These calculated values have been blurred a little, so none is exact

formula & symmetry & case & method & remark & result \\
\hline
HfZrO4 & Pc & Y on Hf's site next to Y on Hf's site, an ordered alloy & approximate HSE06 & the host may rearrange around Y_Hf–Y_Hf(+1) & ε(+1/0) measured down from the conduction band edge 5.08 eV \\
4H-SiC & - & first-neighbour pair formed by the Sc_Si substitutional defect and the V_Si defect & approximate HSE06 & Sc_Si–v_Si(0) can rearrange into a lower defect; the host may rearrange around Sc_Si–v_Si(0); Sc_Si–v_Si(-1) can rearrange into a lower defect; Sc_Si–v_Si can rearrange into a lower defect & ε(0/-1) measured down from the conduction band edge 1.9 eV \\